Calculated results with some random noise added

With approximate HSE06, we obtain for Mg substituting for Hf immediately neighbouring S on the O sublattice in m-HfO2 (remark: Mg_Hf–S_O(+4) may not be converged) a ε(+4/+2) referenced to the valence band edge of 1.51 eV.